Machine-learning estimates, not calculations

Within ML-r2SCAN+rVV10, a film of ZnSiO₃(110) on SnS₂(0001) is found to have a work of separation of 0.3 J/m².

a film of CoSn₂(101) on AgAlTe₂(101) was studied in ML-r2SCAN+rVV10 (remark: this method failed a lab check: work of separation), where its work of separation equals 0.6 J/m².

a film of V₂C(111) on TiB(001) was studied in ML-r2SCAN+rVV10, where its work of separation equals 5.4 J/m².

Within ML-r2SCAN+rVV10, a film of LaZn₅(101̄0) on MoGe₂(001) is found to have a work of separation of 2.8 J/m².

Within ML-r2SCAN+rVV10, a film of Ag(110) on Sr₂SnS₄(010) (remark: this method failed a lab check: work of separation) is found to have a work of separation of 0.8 J/m².

Within ML-r2SCAN+rVV10, P42/mnm CoGa3(001) on Pm-3m Sc3InN(110) is found to have a work of separation of 2.8 J/m².

Within ML-r2SCAN+rVV10, a film of CoF₂(101) on CrN(100) is found to have a work of separation of 1.7 J/m².

a film of CaS(100) on Na₂O(111) was studied in ML-r2SCAN+rVV10, where its work of separation equals 0.4 J/m².

a film of LaGa₂(101̄2) on LaCd(100) was studied in ML-r2SCAN+rVV10, where its work of separation equals 2.2 J/m².

Within ML-r2SCAN+rVV10, a film of NdS(100) on Co₂FeAl(111) is found to have a work of separation of 2.1 J/m².

Within ML-r2SCAN+rVV10, a film of SiTe₂(011̄1) on BaF₂(111) (remark: this method failed a lab check: work of separation) is found to have a work of separation of 0.2 J/m².

a film of TiO(201) on V₃B₄(001) was studied in ML-r2SCAN+rVV10, where its work of separation equals 3.9 J/m².

a film of fcc Co(100) on Zn₂V₂O₇(111) was studied in ML-r2SCAN+rVV10 (remark: this method failed a lab check: work of separation), where its work of separation equals 1.6 J/m².

a film of ScAs(100) on CaHCl(001) was studied in ML-r2SCAN+rVV10 (remark: this method failed a lab check: work of separation), where its work of separation equals 0.7 J/m².

a film of Co₂AlSi₂(011̄1) on tetragonal PbTiO₃(100) was studied in ML-r2SCAN+rVV10 (remark: this method failed a lab check: work of separation), where its work of separation equals 1.6 J/m².

Within ML-r2SCAN+rVV10, a film of LaMg₃(100) on GeAsSe(001) (remark: this method failed a lab check: work of separation) is found to have a work of separation of 2 J/m².

Within ML-r2SCAN+rVV10, a film of NbB(001) on Ti₂O₃(0001) is found to have a work of separation of 2.9 J/m².

Within ML-r2SCAN+rVV10, a film of V(100) on Ca₂Ge(100) (remark: this method failed a lab check: work of separation) is found to have a work of separation of 1.6 J/m².

a film of Mo₂B(001) on LaMg₃(110) was studied in ML-r2SCAN+rVV10, where its work of separation equals 2.9 J/m².

a film of CaAg(111) on CuRhO₂(101̄1) was studied in ML-r2SCAN+rVV10 (remark: this method failed a lab check: work of separation), where its work of separation equals 3.1 J/m².

Within ML-r2SCAN+rVV10, Fm-3m PtSn2(110) on F-43m TbNiSb(110) (remark: this method failed a lab check: work of separation) is found to have a work of separation of 1.9 J/m².

a film of InS(101) on Ba₂CaWO₆(101) was studied in ML-r2SCAN+rVV10, where its work of separation equals 1.2 J/m².

P63/mmc V2AlC(0001) on R-3m KLaS2(10-11) was studied in ML-r2SCAN+rVV10 (remark: this method failed a lab check: work of separation), where its work of separation equals 1.7 J/m².

P63/mmc Pr(0001) on Pnma Cr3C2(001) was studied in ML-r2SCAN+rVV10, where its work of separation equals 3.3 J/m².